Estimated by a model fitted to DFT

Fe migration by the interstitial mechanism in HfO2 (P21/c) (monoclinic, charge 0) was studied in ML-estimated r²SCAN, where its migration barrier equals 2.31 eV.

Within estimated r²SCAN, interstitial Mn diffusion in ZrO2 (P42/nmc) (tetragonal, q=+4) is found to have a migration barrier of 2.34 eV.

Within estimated r²SCAN, diffusion of the O_{Si}-v_{Si} complex in SiC (P63mc) (4H, q=+1) is found to have a migration barrier of 6.92 eV.

Within ML-predicted HSE06, diffusion of the N_{P}-v_{P} complex in GaP (F-43m) (zinc-blende, q=-3) is found to have a migration barrier of 2.86 eV.

Within ML-r²SCAN, diffusion of the Cd_{Al}-v_{Al} complex in Al2O3 (R-3c) (corundum, q=-4) is found to have a migration barrier of 2.45 eV.

Ti migration by the vacancy mechanism in BAs (F-43m) (zinc-blende, on B's site, paired with a vacancy of B, charge -2) was studied in estimated r²SCAN, where its migration barrier equals 3.63 eV.

Interstitial Co diffusion in SnO2 (P42/mnm) (rutile, q=+1) was studied in surrogate r²SCAN, where its migration barrier equals 0.55 eV.

Within surrogate r²SCAN, La migration by the vacancy mechanism in MgO (Fm-3m) (rock-salt, on Mg's site, paired with a vacancy of Mg, charge -1) is found to have a migration barrier of 3.1 eV.